amorphous Sr30Si28Ti28Al14 oxide was studied in ML-r2SCAN with HSE06's shift (remark: a learned potential made the glass; this method failed a lab check), where its estimated Tauc gap equals 4.68 eV.
Within ML-r2SCAN with HSE06's shift, glassy Si₀.₅₈Te₀.₃₅P₀.₀₇O₀.₈₁N₀.₈₁ (remark: a learned potential made the glass; this method failed a lab check) is found to have an estimated Tauc gap of 3.04 eV.
Within ML-r2SCAN with HSE06's shift, glassy (GeO₂)₀.₅₉₁(SiO₂)₀.₃₃₃(K₂O)₀.₀₇₅ (remark: a learned potential made the glass; this method failed a lab check) is found to have an estimated Tauc gap of 4.95 eV.
Within ML-r2SCAN with HSE06's shift, amorphous Si69Mo31 oxynitride with 11% N (remark: a learned potential made the glass; this method failed a lab check) is found to have an estimated Tauc gap of 4.01 eV.
Within ML-r2SCAN with HSE06's shift, amorphous Ge20S21Se59 (remark: a learned potential made the glass; this method failed a lab check) is found to have an estimated Tauc gap of 1.90 eV.
Within ML-r2SCAN with HSE06's shift, amorphous Al72Sr17Si11 oxynitride with 8% N (remark: a learned potential made the glass; this method failed a lab check) is found to have an estimated Tauc gap of 5.24 eV.
amorphous Al66Co34 oxynitride with 23% N was studied in ML-r2SCAN with HSE06's shift (remark: a learned potential made the glass; this method failed a lab check), where its estimated Tauc gap equals 3.85 eV.
Within ML-r2SCAN with HSE06's shift, amorphous Cu80Mg14Si6 oxide (remark: a learned potential made the glass; this method failed a lab check) is found to have an estimated Tauc gap of 3.31 eV.
glassy Ge₁₅As₆Te₂₀Se₅₉ (at.%) was studied in ML-r2SCAN with HSE06's shift (remark: a learned potential made the glass; this method failed a lab check), where its estimated Tauc gap equals 1.28 eV.
Within ML-r2SCAN with HSE06's shift, glassy (BaO)₀.₅₄₇(PbO)₀.₄(Bi₂O₃)₀.₀₅₃ (remark: a learned potential made the glass; this method failed a lab check) is found to have an estimated Tauc gap of 2.60 eV.
glassy Ge₃₁As₃₁Sb₇Se₃₁ (at.%) was studied in ML-r2SCAN with HSE06's shift (remark: a learned potential made the glass; this method failed a lab check), where its estimated Tauc gap equals 0.74 eV.
Within ML-r2SCAN with HSE06's shift, amorphous Ta62C24Nb14 oxide (remark: a learned potential made the glass; this method failed a lab check) is found to have an estimated Tauc gap of 4.48 eV.